Estimates, from a fitted model

# ML-estimated volume per atom V₀ [Å³]; ML-estimated Debye temperature [kelvin]; ML-estimated bulk modulus [GPa]; ML-estimated formation enthalpy per atom [eV/atom]; ML-estimated thermal conductivity k [W/mK]
MnO2F6, 12.90 227 14 -1.51 1.6
Y2CS3NF11, 16.58 238 23 -2.47 1.2
BH4N6ClO2, 11.04 303 14 -0.25 1.7
La2C4Rh5, 14.43 348 170 -0.44 10
MnH6SeO6, 9.89 352 35 -1.17 1.3
AgSeSIn, 25.6 184 47 -0.49 0.8
HgH4B3NCl2 [P-1], 14.13 187 14 -0.51 1.2
K2NiN2Cl2O12, 14.52 276 22 -0.67 1.3
B4LuPt4, 12.45 263 220 -0.51 15
GdFe6Si6, 12.84 574 180 -0.47 6.4
Cd19P10I18, 30.0 151 30 -0.48 0.9
VAs2H8C3O4, 11.03 273 15 -0.63 1.7
Cr0.4Mn0.6S, 17.69 317 64 -0.93 2.5
NiGaI14F4O8, 24.4 154 21 -0.66 1.1
Rb3SnAg2As3, 31.3 173 24 -0.40 0.9
Rb5Ag2As3Se9, 31.6 152 17 -0.71 0.48